Approximate values: calculated results with some random noise added.

With the approximate r²SCAN functional, the upper bound on the migration barrier (within the (1 0 0) plane) for the scandium–vacancy pair moving on the aluminum sublattice in θ-Al$_2$O$_3$ (q = -3) works out to about 2.9 eV.
The table lists the approximate r²SCAN upper bound on the migration barrier (in all three dimensions) for the scandium–vacancy pair moving on the aluminum sublattice in wurtzite AlN (q = -3) as about 2.73 eV.
For the gallium–vacancy pair moving on the beryllium sublattice in wurtzite BeO (q = -1), approximate r²SCAN gives the upper bound on the migration barrier (in all three dimensions) as about 2.2 eV.
Using approximate r²SCAN, we find that the upper bound on the migration barrier (in all three dimensions) for nickel diffusing interstitially in polar orthorhombic HfO$_2$ (q = +2, unpaired electrons: 2) is about 3.6 eV.
If you need the upper bound on the migration barrier (in all three dimensions) for copper diffusing interstitially in α-quartz GeO$_2$ (q = +2, unpaired electrons: 1), approximate r²SCAN gives 1.17 eV.
Question: For silicon diffusing interstitially in rhombohedral YOF (q = 0) (remark: In r2SCAN a form with the displaced host atom further from the guest, or the host further rearranged, lies up to 0.4 eV below the lowest compact form; In r2SCAN the search met a form with two or more host atoms on other elements' sites, 1.7 eV under the path's top), what is the upper bound on the migration barrier (in all three dimensions) in approximate r²SCAN? Answer: about 1.71 eV.
For vanadium diffusing interstitially in wurtzite ZnO (q = +2, unpaired electrons: 3) (remark: In r2SCAN a form with the displaced host atom further from the guest, or the host further rearranged, lies up to 0.2 eV below the lowest compact form; At the lowest form or the saddle a carrier is only weakly bound, and spreads over much of the supercell), the upper bound on the migration barrier (in all three dimensions) at the approximate r²SCAN level of theory is 1.6 eV.
Based on approximate r²SCAN, the upper bound on the migration barrier (in all three dimensions) for palladium diffusing interstitially in ordered zinc blende In$_{0.5}$Ga$_{0.5}$As (q = 0) is estimated at 0.49 eV.
For reference, the approximate r²SCAN upper bound on the migration barrier (in all three dimensions) for vanadium diffusing interstitially in θ-Al$_2$O$_3$ (q = +2, unpaired electrons: 3) (remark: r2SCAN's barrier changed by +0.36 eV from the smaller supercell to the larger, so it may not be converged in the cell's size; By the program's test, r2SCAN's top is a crossing of two electronic states, and not a smooth saddle) is about 2.0 eV.
We report the approximate r²SCAN upper bound on the migration barrier (in all three dimensions) for gallium diffusing interstitially in 4H-SiC (q = +1) as about 2.71 eV.
Property: upper bound on the migration barrier (within the (0 0 1) plane); system: germanium diffusing interstitially in ordered crystalline InGaZnO$_4$ (q = +2); approximate r²SCAN value: 2.01 eV.
System: sodium diffusing interstitially in α-quartz SiO$_2$ (q = +1); functional: approximate r²SCAN; upper bound on the migration barrier (in all three dimensions): about 0.78 eV.
